A fitted model's guesses for real and hypothetical materials.

compound & space group & theory & hole effective mass in the ab plane [m0] \\
\hline
CsCaF$_{2}$Br & P4/mmm, no. 123 & ML-r²SCAN+rVV10 & 2.28 \\
LuCrO$_{4}$ & I4$_{1}$22, no. 98 & ML-r²SCAN+U & 8.7 \\
Rb$_{3}$Tl(SeO$_{4}$)$_{2}$ & P-3m1, no. 164 & ML-r²SCAN & 2.54 \\
CaPb$_{2}$Au$_{5}$F$_{20}$ & I422, no. 97 & ML-r²SCAN & 11.9 \\
CsCuC$_{2}$ & P4$_{2}$/mmc, no. 131 & ML-r²SCAN & 1.47 \\
RaIF & P4/nmm, no. 129 & ML-r²SCAN+rVV10 & 1.29 \\
Sc$_{3}$CrAgO$_{8}$ & R-3, no. 148 & ML-r²SCAN & 3.3 \\
CsPdSe & R3m & ML-r²SCAN & 1.06 \\